Machine-learning estimates, not calculations

Calculations on W (111) [Im-3m]/tetragonal Zr5Te4 (100) with estimated r2SCAN+rVV10 yield a work of separation of 2.58 J/m².

Calculations on hexagonal Ru (0001)/tetragonal SrWO4 (112) with estimated r2SCAN+rVV10 (remark: this method failed a lab check: work of separation) yield a work of separation of 1.01 J/m².